formula & space group & functional & A^U \\
\hline
Nd$_{5}$O$_{12}$V$_{2}$ & C2, #5 & ML-r2SCAN+U & 0.269 \\